ML estimates for real and hypothetical materials (not first-principles results)

[ML-DFT (r2SCAN)] Li2BeTiO4 (I-4), at 300 kelvin: κL (isotopically pure) = 20.1 W/m·K
[ML-r2SCAN+rVV10] monolayer MoSSe (Se side down) on TiS2: unrelaxed W_sep = 0.30 J m-2
[ML-HSEsol] PdAuSb (P63/mmc): ΔHf = -0.18 eV per atom
[ML-DFT (r2SCAN)] Y2Rh3Ga4Al (P-4m2): bulk elastic modulus = 123 GPa
[ML-r2SCAN+rVV10] CsHg2Pb4 (Cmmm): rigidity modulus = 7.9 GPa
[ML-DFT (r2SCAN)] Mg3Hf/a-ZrO2 (remark: a learned potential made the glass; this method failed a lab check): gate electrode EWF = 3.52 eV
[ML-hybrid DFT (HSE06)] Ba2In2Te3 (R-3m): electronic contribution to the dielectric constant = 8.4
[ML-r2SCAN+rVV10] LaTaPt2Sn2 (P1), temperature: 300: isotropic average of the lattice thermal conductivity tensor at 300 K without isotopic disorder (phonon Boltzmann equation, r2SCAN meta-GGA) = 4.9 W/m·K